Estimated by a model fitted to DFT

At the surrogate HSE level, antimony replacing carbon next to scandium replacing silicon in 4H-SiC shows an association energy (> 0 is attractive) for Fermi energy at the conduction band edge of 0.64 eV.